At the ML-r2SCAN level, Ti5Pd3 (P4/mmm) shows a formation energy of -0.46 eV per atom.

According to ML-r2SCAN, Sr6Tl2Fe2Rh7O24 (R-3m) has a formation energy of -1.71 eV per atom.

At the ML-r2SCAN level, YCu12 (I4/mmm) shows a formation energy of -0.07 eV per atom.

According to ML-r2SCAN, KBaNb4TeO9 (P4mm) has a formation energy of -2.66 eV per atom.

At the ML-r2SCAN level, GaFe3Ag3PdO12 (P4/nmm) shows a formation energy of -0.99 eV per atom.

According to ML-HSE06, ZrZn3PdSe3Cl4 (P-3m1) has a formation energy of -1.24 eV per atom.

At the ML-r2SCAN level, Li4CoFeS4 (I-4) shows a formation energy of -1.06 eV per atom.

At the ML-r2SCAN level, SrAc2ZnS5 (I4/mcm) shows a formation energy of -2.15 eV per atom.